Estimates from a network trained on simulations

formula & symmetry & method & Δn \\
\hline
RbPd2Br5 & Imma & ML-DFT-HSE06 & 0.33 \\
Lu$_{3}$FeO$_{6}$ & No. 36 & ML-HSE06, on the structure from r2SCAN, of the electrons alone, at long wavelengths & 0.05 \\
Sr2InAs3O9 & C2/m & ML-DFT-HSE06 & 0.07 \\
Ag$_{2}$ZnS$_{2}$ & No. 72 & ML-DFT-HSE06 & 0.12 \\
Co2B6H6 & Fm-3m & ML-DFT-HSE06 & 0.02 \\
ScY$_{3}$S$_{6}$ & No. 11 & ML-DFT-HSE06 & 0.05 \\
NaTaWN$_{4}$ & No. 4 & ML-r2SCANh, of the electrons alone, at long wavelengths & 0.58 \\
Y$_{2}$Pb$_{2}$O$_{7}$ & No. 227 & ML-r2SCAN+U, of the electrons alone, at long wavelengths & 0.01 \\
Ca$_{6}$ZnCuO$_{8}$ & No. 123 & ML-r2SCAN+U and HSE06 & 0.04 \\
PrInO3 & Pnma & ML-HSE06, of the electrons alone, at long wavelengths & 0.04 \\
Sr2Sb2O7 & Imma & ML-r2SCAN, of the electrons alone, at long wavelengths & 0.02 \\
Al$_{2}$AgAsSeS & No. 156 & ML-DFT-HSE06 & 0.05 \\
K$_{2}$RhOCl$_{5}$ & No. 63 & ML-DFT-HSE06 & 0.05 \\
NbO(AsO$_{4}$) & No. 33 & ML-r2SCAN, of the electrons alone, at long wavelengths & 0.10 \\
Zn$_{3}$BeTe$_{4}$ & No. 215 & ML-r2SCAN and r2SCAN+rVV10 & 0.00 \\
Ra3Hf2O7 & I4/mmm & ML-r2SCANh, of the electrons alone, at long wavelengths & 0.02 \\